ML-r²SCAN+rVV10 predicts that BaSrY2Ir [Fm-3m] has a compression modulus of 32.7 GPa.

ML-HSE06 + SOC predicts that the InxGa1−xSb (x = 0.3125)/InxAl1−xSb (x = 0.8125) heterojunction on In0.8125Al0.1875Sb(001) (remark: this method failed a lab check) has a ΔEv (In0.3125Ga0.6875Sb relative to In0.8125Al0.1875Sb) of 0.23 eV.

ML-r²SCAN+rVV10 with HSE06 band edges predicts that orthorhombic GeSe (100) covered by orthorhombic Sn2S3 (001) has a ΔEv (Sn2S3 relative to GeSe) of -0.56 eV.

ML-r²SCAN+U gives CCrFe2O6 [P21/c, No. 14] a valence-band hole effective mass of 13.7 m_e.

ML-r²SCAN+rVV10 with HSE06 band edges predicts that Ni_Sn in S3Sn [P-421m, No. 113] (remark: further charges may be stable) has an ε(0/-1) − Ev of 0.71 eV.

ML-r²SCAN gives Ga5PtW6 [Cmmm, No. 65] an E_form of 0.02 eV atom⁻¹.

ML-r²SCAN+rVV10 predicts that a face-centered cubic Pt (100)/tetragonal Pb2ZrTiO6 (110) [perovskite (100)] stack (remark: this method failed a lab check) has an ideal work of separation (W_sep) of 1.72 J/m^2.

ML-r²SCAN gives Ga5O19Sc6Ta [P4/nbm, No. 125] an average lattice thermal conductivity κL at 300 K without isotope scattering (Boltzmann transport equation, r2SCAN) of 3.5 W m-1 K-1.